- La3AuSnS7 (space group R3): ML-HSE06 electronic permittivity 6.63